Estimated by a model fitted to DFT

TaN, C_Ta-V_Ta pair, WC-type
functional: ML-predicted r2SCAN
migration barrier: 3.23 eV

Pt, Ge(Pt) diffusing via V(Pt), fcc
functional: ML-predicted r2SCAN
migration barrier: 0.89 eV

Sc2O3, substitutional S on the O sublattice diffusing with a O vacancy [+2], bixbyite
functional: ML-predicted HSE06
migration energy: 1.94 eV

α-quartz SiO2, interstitial Au atoms with charge 0
functional: estimated r2SCAN
rate-limiting migration barrier: 0.31 eV

InGaZnO4, interstitially diffusing P carrying total charge +1, ordered crystalline
functional: estimated HSE06
migration barrier: 1.15 eV

Si2N2O, interstitially diffusing Mo carrying total charge +1, orthorhombic
functional: ML-predicted r2SCAN
migration barrier: 0.53 eV

MoS2, +3 state of interstitially diffusing W, bulk 2H
functional: ML-r2SCAN
migration barrier: 1.45 eV

Al2O3 in C2/m, interstitial Ge diffusion, θ-phase, charge +2
functional: ML-predicted HSE06
migration barrier: 0.88 eV

3C-SiC, O on the Si site paired with a Si vacancy [-2]
functional: ML-r2SCAN
diffusion barrier: 5.78 eV

silicon, N substituting Si and migrating via a Si vacancy with charge +2
functional: ML-estimated r2SCAN
activation energy for migration: 2.51 eV

zinc-blende InP, 0 state of Ni atom at an interstitial site
functional: ML-estimated r2SCAN
long-range migration barrier: 0.74 eV

AlAs in F-43m, interstitial O atoms carrying total charge 0, zinc-blende
functional: ML-predicted r2SCAN
migration barrier: 2.09 eV

LiTaO3 in R3c, Mn(i) with charge 0, rhombohedral
functional: estimated r2SCAN
migration barrier: 0.77 eV

TiN in Fm-3m, Ag on the N site paired with a N vacancy, rock-salt
functional: ML-estimated r2SCAN
kinetic barrier to long-range diffusion: 3.46 eV

zinc-blende ZnTe, Sc_int(+1)
functional: estimated r2SCAN
migration barrier: 1.17 eV

CdTe in F-43m, interstitial manganese diffusion, zinc-blende, charge +1
functional: estimated r2SCAN
migration barrier: 0.37 eV

AlN in P63mc, Hf migration by the interstitial mechanism, wurtzite, charge +4
functional: surrogate HSE06
diffusion barrier: 1.92 eV

diamond, -2 state of Se on the C site paired with a C vacancy
functional: ML-predicted r2SCAN
energy barrier for diffusion (excluding formation): 8.53 eV

Y3Al5O12, Ge in interstitial configuration in charge state +4, garnet
functional: ML-HSE06
activation energy for migration: 1.45 eV

C54 TiSi2, Ru_Si with a neighbouring V_Si
functional: surrogate r2SCAN
diffusion barrier: 1.46 eV

BAs in F-43m, mobile interstitial C in the +2 charge state, zinc-blende
functional: estimated r2SCAN
rate-limiting migration barrier: 1.18 eV

ZrSiO4 in I41/amd, +5 state of As atom at an interstitial site, zircon-type
functional: ML-predicted r2SCAN
migration barrier: 1.37 eV

ZrO2 in P42/nmc, interstitial Pt carrying total charge 0, tetragonal
functional: ML-HSE06
kinetic barrier to long-range diffusion: 1.51 eV

rhombohedral YOF, Mn_int with charge +3
functional: ML-HSE06
hopping barrier for long-range diffusion: 2.06 eV

β-Si3N4, mobile interstitial Lu in the +3 charge state
functional: estimated HSE06
energy barrier for diffusion (excluding formation): 0.39 eV

ZnSe in F-43m, migration of interstitial lanthanum, zinc-blende, charge +3
functional: ML-estimated r2SCAN
hopping barrier for long-range diffusion: 1.33 eV

CaF2 in Fm-3m, potassium migration by the interstitial mechanism, fluorite-type, charge +1
functional: ML-HSE06
hopping barrier for long-range diffusion: 1.94 eV

GaAs (gallium arsenide), vanadium diffusing interstitially, +1 charge state
functional: estimated r²SCAN
migration barrier: 0.95 eV

BeO in P63mc, Pt migration by the interstitial mechanism, wurtzite, charge +2
functional: ML-r2SCAN
hopping barrier for long-range diffusion: 1.53 eV

Ga2O3, Cr(i) [+2], β-phase
functional: estimated r2SCAN
migration barrier: 0.81 eV

MgO, Cr on interstitial sites, q = 0, rock-salt
functional: estimated r2SCAN
rate-limiting migration barrier: 0.48 eV

SnO, Fe on interstitial sites, q = +1, tetragonal
functional: ML-r2SCAN
hopping barrier for long-range diffusion: 0.57 eV